Rough figures, taken from calculations and perturbed at random.

According to approximate HSE06, the transition level above valence band (0/-1) for the vacancy-Al pair (V_O–Al_Zr) in m-ZrO2 equals about 4.46 eV.
In the case of diffusion of interstitial Ga in ordered Hf0.5Zr0.5O2 (Pc, No. 7, ordered ferroelectric, q=+1), the migration barrier (along [1 0 0]) from approximate HSE06 is about 1.34 eV.
Turning to the Sn-Cl pair (Sn_Zn–Cl_O) in zincite (ZnO), the approximate r²SCAN binding energy (positive if they attract) (Cl_O(+1) + Sn_Zn(+2) → Cl_O–Sn_Zn(+3)) amounts to about -1.34 eV.
Our approximate r²SCAN estimate of the metastable transition level above valence band (0/-1) for O vacancy in α-Al2O3 (R-3c) is about 6.85 eV.
Within approximate HSE06, the migration barrier (along [0 1 0]) for diffusion of interstitial Si in Ga1 In1 O4 Zn1 (P2/m, No. 10, ordered crystalline, q=+4) (remark: In r2SCAN a form with the displaced host atom further from the guest, or the host further rearranged, lies up to 0.4 eV below the lowest compact form) comes to 1.77 eV.
Applied to In0.625Al0.375As0.875P0.125/InxAl1−xP (x = 0.875) on InP(001), approximate HSE06 + spin-orbit coupling gives the electron barrier from the first layer into the second as about -0.2 eV.
Next is an orthorhombic LaInO3(110)/hexagonal AgCoO2(0001) heterostructure, where approximate r2SCAN+rVV10 with HSE06 band edges puts the valence offset (film less substrate) at -1.40 eV.
The migration barrier (in all three dimensions) obtained with approximate r²SCAN for diffusion of interstitial Ar in O3 Y2 (Ia-3, No. 206, bixbyite, q=0) is 1.8 eV.
Q: What is the approximate r²SCAN upper bound on the migration barrier (in all three dimensions) for diffusion of interstitial H in S2 W1 (P6_3/mmc, No. 194, bulk 2H, q=-1) (remark: r2SCAN's barrier changed by -0.10 eV from the smaller supercell to the larger, so it may not be converged in the cell's size)? A: 1.31 eV.
Going by approximate r²SCAN, the segregation energy (from the interior of Si0.5Ge0.5) for Li in an interfacial interstitial site of the Si0.5Ge0.5/Ge(001) heterostructure (1.55×10¹⁴ cm⁻²) (remark: the alloy is an ordered stand-in) should be 0.10 eV.
Based on approximate HSE06, the energy relative to the main interface site (in place of In, in the interior of In0.5Ga0.5P) for substitutional Si on the Al, Ga or In site at the In0.5Al0.5P/In0.5Ga0.5P(001) heterointerface (1.55×10¹⁴ cm⁻²) is estimated at 0.0 eV.
Using approximate r2SCAN with HSE06 band edges, we find that the hole barrier for a-HfSiO4 with a crystalline TaTi metal gate, interfacial oxygen 2 nm⁻² (remark: a learned potential made the glass; doubtful) is 4.35 eV.
With the approximate HSE06 functional, the segregation energy (from the interior of Si0.5Ge0.5) for H in an interfacial interstitial site of the Si0.5Ge0.5/Si(001) heterostructure (1.69×10¹⁴ cm⁻²) (remark: the alloy is an ordered stand-in) works out to -0.05 eV.
Turning to a cubic MnSe(100)/tetragonal InGaP2(001) [zincblende (100)] heterostructure, the approximate r2SCAN+rVV10 with HSE06 band edges conduction offset (film less substrate) amounts to about 0.39 eV.
Evaluating the transition level above valence band (0/-2) for Hf on La's site next to a vacancy of La in hexagonal La2O3 (P-3m1) with approximate r²SCAN gives about 0.69 eV.
The approximate r2SCAN (Ansatz, on a learned potential's structure, coarse mesh) segregation energy per defect for a Σ5(210) grain boundary in Mo with O at interstitial site 1, S at interstitial site 2 and a vacancy at the loose site (2-fold supercell) is about -2.11 eV.
In approximate r²SCAN, the lowest energy found relative to the nearest pair (charge -2, 4.25 Å apart) associated with the Y-N pair (Y_Zr–N_O) in zircon (ZrSiO4) is about -0.24 eV.
